## Y₀.₅₇W₀.₂₇B₀.₁₆O₁.₉₀₅ glass
ML-r2SCAN+rVV10 results
remark: a learned potential made the glass
modulus of elasticity in tension: 79 GPa

## Bi₀.₂₈Sb₀.₂₆Te₀.₄₆ glass
ML-r2SCAN+rVV10 results
remark: a learned potential made the glass
modulus of elasticity in tension: 23.9 GPa

## Mo₀.₄₇Na₀.₁₆N₀.₃₇ glass
ML-DFT (r2SCAN) results
remark: a learned potential made the glass; the modulus is about 15% above a fully relaxed glass's
modulus of elasticity in tension: 117 GPa

## SiCaBOxNy glass (Si:Ca:B = 69:20:11, O:N = 92:8)
ML-r2SCAN+rVV10 results
remark: a learned potential made the glass
modulus of elasticity in tension: 69 GPa

## Zn₀.₅Pb₀.₃₂La₀.₀₉Zr₀.₀₉O₁.₁₃₅ glass
ML-r2SCAN+rVV10 results
remark: a learned potential made the glass
modulus of elasticity in tension: 53 GPa

## Ge₀.₁₁Te₀.₀₉Se₀.₈ glass
ML-r2SCAN+rVV10 results
remark: a learned potential made the glass
modulus of elasticity in tension: 13.1 GPa

## Ge₀.₁₇As₀.₀₉Se₀.₇₄ glass
ML-r2SCAN+rVV10 results
remark: a learned potential made the glass
modulus of elasticity in tension: 13.1 GPa

## Zn₀.₅₆Sn₀.₂₅Si₀.₁₁Ga₀.₀₈O₁.₄ glass
ML-r2SCAN+rVV10 results
remark: a learned potential made the glass
modulus of elasticity in tension: 103 GPa